According to ML-r²SCAN, ZnNiCrTi (space group R-3m, rhombohedral) has a formation energy of -0.20 eV/atom.
At the ML-r²SCAN level, CuRhZr4 (space group I422, tetragonal) shows a plasma energy in r2SCAN of 2.87 eV.
At the ML model of the study of a defect (r²SCAN+rVV10, against HSE06's band edges) level, the point defect H(i) in In3BiS4 (space group Cc, monoclinic) (remark: further charges may be stable) shows a defect's formation energy in mid-gap, under the growth that favours it of 0.49 eV.
According to ML-r²SCAN, Sn4IrRh3Y2 (space group P-4m2, tetragonal) has a shear modulus of 29.6 GPa.
According to ML-r²SCAN+rVV10 with HSE06 band edges, the Fd-3m C(100)/P6_322 CaTa4O11(10-12) interface has a valence offset (film less substrate) of 2.09 eV.
At the ML-r²SCAN+rVV10 level, Co2(AsO4)(OH)·2H2O (space group P21/c) shows an estimated band gap of 1.61 eV.
According to an ML model of a dielectric-dependent hybrid + SOC, β-Ga1.5Al0.5O3/β-Al1.25In0.25Ga0.5O3, coherently strained to (−201)-oriented β-Al0.75In0.25GaO3 (remark: this method failed a lab check) has an electron barrier from the first layer into the second of 0.45 eV.
According to ML-r²SCAN+rVV10, a-Sn-Zn-Ge-O (cation ratio Sn:Zn:Ge = 45:31:24) (remark: a learned potential made the glass) has a density of 5.83 g/cm³.